# Output of a DFT surrogate for known or invented materials (not first-principles results)

Within ML-HSE, amorphous Mg51Al37Se12 oxide (remark: a learned potential made the glass) is found to have an estimated gap with tail states of 4.68 eV.
Within ML-r²SCAN, Mg2ZnNi2Ga (space group C2, monoclinic) is found to have a bulk modulus of 101 GPa.
A N substitutional on Se (N_Se) in BeSe (space group Fm-3m, cubic) was studied in ML-r2SCAN with HSE06 band edges (remark: further charges may be stable), where its transition level above valence band (0/-1) equals 0.03 eV.
Within ML-r2SCAN with HSE06 band edges, Sc3Si5 on AlN(000-1) (remark: this method failed a lab check) is found to have an electron barrier of 1.77 eV.